Neural-network predictions for materials that may not exist (not calculations):

crystal & symmetry & theory & hole mass [mₑ] \\
\hline
monoclinic Ba8P4OF2 & P2/m, No. 10 & ML-r²SCAN+rVV10 & 1.4 \\
MgSnAsP & Cc & ML-r²SCAN+rVV10 & 0.5 \\
triclinic Cs(O2)F2 & P-1, No. 2 & ML-r²SCAN+rVV10 & 10 \\
CuAl2PN4 & Pmn21 & ML-r²SCAN+rVV10 & 2.5 \\